Machine-learning estimates, not calculations

compound; functional; remark; work of separation [J/m²]
I4/mcm Ta2Ni(110) deposited on Im-3m Li(110); ML-predicted r²SCAN+rVV10; -; 2.3
R-3 Pd20Te7(01-12) deposited on Pm-3m BaMoO3(100); ML-predicted r²SCAN+rVV10; -; 1.49
P-62m Pt2Ge(10-10) deposited on P4_2/mnm MgF2(100); ML-predicted r²SCAN+rVV10; this method failed a lab check: work of separation; 0.35
Ni(111) on WC-ended W2C(110) (ζ-Fe2N structure); ML-predicted r²SCAN+rVV10; this method has passed no lab check, and failed one on pairs that react; 4.15
R-3 MgPdF6(0001) deposited on R-3c CaCO3(10-14); ML-predicted r²SCAN+rVV10; -; 0.71
P4/mbm Mo3B2(201) deposited on Immm V3B4(001); ML-predicted r²SCAN+rVV10; -; 4.77
Fm-3m Ca(110) deposited on P4/nmm TaMoN(001); ML-predicted r²SCAN+rVV10; -; 1.15
P213 RuSi(100) on P213 ZrOS(100); ML-predicted r²SCAN+rVV10; -; 1.79
P4/mmm PdHg(111) on R-3 ZnTiO3(0001); ML-predicted r²SCAN+rVV10; this method failed a lab check: work of separation; 0.97
Fm-3m Rh(100) on P-3m1 SrZn2As2(0001); ML-predicted r²SCAN+rVV10; this method failed a lab check: work of separation; 2.66
Fm-3m Co2FeAl(110) deposited on R-3 CaSnO3(10-14); ML-predicted r²SCAN+rVV10; this method failed a lab check: work of separation; 1.76
Pm-3m ThTe(110) deposited on Pm-3m SrTl(100); ML-predicted r²SCAN+rVV10; -; 1.37
P6_3/mmc Cd(10-11) deposited on P-62m TaN(10-11); ML-predicted r²SCAN+rVV10; -; 1.71
Pca2_1 HfO2(210) deposited on R-3m B6O(01-12); ML-predicted r²SCAN+rVV10; -; 2.88
P6_3/mmc Os(10-11) deposited on P4_2/nmc HfO2(100); ML-predicted r²SCAN+rVV10; this method failed a lab check: work of separation; 2.32
I4/mmm HfH2(101) deposited on I4_1/amd Sn(101); ML-predicted r²SCAN+rVV10; -; 1.89